Machine-learning estimates for known or invented materials (not calculations).

ML-hybrid DFT (HSE06) gives Al on Ag's site in AgAlTi2O6 (Immm) (remark: further charges may be stable) an acceptor ionization energy (0/−1) of 3.18 eV.
ML-DD-RSH-CAM predicts that O on the Zn site (OZn) in ZnP2O6 (No. 15) (remark: further charges may be stable) has an acceptor ionization energy (0/−1) of 4.42 eV.
ML-r2SCAN with HSE06 band edges gives an O interstitial (O(i)) in LuNbO3 (No. 62) (remark: further charges may be stable) an acceptor ionization energy (0/−1) of 0.64 eV.
ML-r2SCAN with HSE06 band edges predicts that Be on the B site (BeB) in nordenskiöldine (CaSn(BO3)2) (remark: further charges may be stable) has an acceptor ionization energy (0/−1) of 1.89 eV.
ML-r2SCAN with HSE06 band edges predicts that Cl on the S site (ClS) in Ag2MgSnS4 (No. 82) (remark: further charges may be stable) has an acceptor ionization energy (0/−1) of 1.65 eV.
ML-r2SCAN with HSE06 band edges predicts that Sn on the Mg site (SnMg) in Li4Sr2MgSi2N6 (No. 12) (remark: further charges may be stable) has an acceptor ionization energy (0/−1) of 3.62 eV.
ML-r2SCAN with HSE06 band edges predicts that B on the As site (BAs) in ZnAlAsS (No. 160) (remark: further charges may be stable) has an acceptor ionization energy (0/−1) of 0.37 eV.
ML-hybrid DFT (HSE06) gives F on O's site in TeO2 (P212121) (remark: further charges may be stable) an acceptor ionization energy (0/−1) of 3.13 eV.
ML-r2SCAN with HSE06 band edges predicts that Mg on the Ga site (MgGa) in BeGa2SiN4 (No. 121) (remark: further charges may be stable) has an acceptor ionization energy (0/−1) of 0.70 eV.
ML-hybrid DFT (HSE06) gives Si on the B site (SiB) in CsBF4 (No. 62) (remark: further charges may be stable) an acceptor ionization energy (0/−1) of 7.73 eV.
ML-hybrid DFT (HSE06) gives a vacant Rb site (VRb) in RbAcPdO3 (No. 12) (remark: further charges may be stable) an acceptor ionization energy (0/−1) of 0.25 eV.
ML-r2SCAN with HSE06 band edges gives Nb on Hf's site in Hf3ZrO8 (P1) (remark: further charges may be stable) an acceptor ionization energy (0/−1) of 4.22 eV.
ML-r2SCAN with HSE06 band edges gives Al on the As site (AlAs) in Al5As2PSe3 (No. 25) (remark: further charges may be stable) an acceptor ionization energy (0/−1) of 1.07 eV.
ML-DD-RSH-CAM predicts that P on the Ga site (PGa) in Sr3GaP3 (No. 64) (remark: further charges may be stable) has an acceptor ionization energy (0/−1) of 1.60 eV.
ML-r2SCAN with HSE06 band edges gives Se vacancy in MgZn4Se5 (Pm) (remark: further charges may be stable) an acceptor ionization energy (0/−1) of 2.43 eV.
ML-r2SCAN with HSE06 band edges predicts that B on Ge's site in LiAlGe (F-43m) (remark: further charges may be stable) has an acceptor ionization energy (0/−1) of 0.00 eV.
ML-hybrid DFT (HSE06) predicts that Na on Cd's site in NaCdGaS3 (Cm) (remark: further charges may be stable) has an acceptor ionization energy (0/−1) of 0.50 eV.
ML-hybrid DFT (HSE06) gives vanadium on the Al site in CdAlSbTe (No. 160) (remark: further charges may be stable) an acceptor ionization energy (0/−1) of 1.04 eV.
ML-hybrid DFT (HSE06) predicts that a vacant Ge site (VGe) in SiGe2 (No. 55) (remark: further charges may be stable) has an acceptor ionization energy (0/−1) of 0.43 eV.
ML-r2SCAN with HSE06 band edges predicts that interstitial N in LiBe4BN4 (R-3m) (remark: further charges may be stable) has an acceptor ionization energy (0/−1) of 1.74 eV.
ML-r2SCAN+rVV10 with HSE06 band edges predicts that Cr on the Mg site (CrMg) in MgCdZn2Se4 (No. 121) (remark: further charges may be stable) has an acceptor ionization energy (0/−1) of 2.30 eV.
ML-hybrid DFT (HSE06) gives O on the Se site (OSe) in ZnGa2Se4 (No. 82) (remark: further charges may be stable) an acceptor ionization energy (0/−1) of 2.49 eV.
ML-hybrid DFT (HSE06) predicts that Mg on the Sb site (MgSb) in Rb5AuSb2 (No. 166) (remark: further charges may be stable) has an acceptor ionization energy (0/−1) of 1.12 eV.
ML-hybrid DFT (HSE06) gives Ti on Ho's site in CsHoCdTe3 (Cmcm) (remark: further charges may be stable; 4f levels left out) an acceptor ionization energy (0/−1) of 1.37 eV.
ML-r2SCAN with HSE06 band edges predicts that Ni on the Pd site (NiPd) in H7Pd2C2N7O5 (No. 44) (remark: further charges may be stable) has an acceptor ionization energy (0/−1) of 2.48 eV.
ML-r2SCAN+rVV10 with HSE06 band edges gives Pb on S's site in PbS (Fm-3m) (remark: further charges may be stable) an acceptor ionization energy (0/−1) of 0.50 eV.
ML-hybrid DFT (HSE06) gives P vacancy in S7H10Fe3FNO12P3 (P-1) (remark: further charges may be stable) an acceptor ionization energy (0/−1) of 1.68 eV.
ML-r2SCAN with HSE06 band edges gives an O interstitial (O(i)) in Sc2GeO5 (No. 229) (remark: further charges may be stable) an acceptor ionization energy (0/−1) of 2.10 eV.
ML-r2SCAN with HSE06 band edges gives Ge on P's site in ZnSnP14 (Pnma) (remark: further charges may be stable) an acceptor ionization energy (0/−1) of 0.54 eV.
ML-r2SCAN+rVV10 with HSE06 band edges gives Nd on K's site in K5InSe4 (Pbca) (remark: further charges may be stable; 4f levels left out) an acceptor ionization energy (0/−1) of 2.70 eV.
ML-r2SCAN with HSE06 band edges gives an O interstitial (O(i)) in Al2GeO5 (No. 62) (remark: further charges may be stable) an acceptor ionization energy (0/−1) of 2.97 eV.
ML-r2SCAN+rVV10 with HSE06 band edges predicts that N on O's site in Sr4SbAsO (I4mm) (remark: further charges may be stable) has an acceptor ionization energy (0/−1) of 0.19 eV.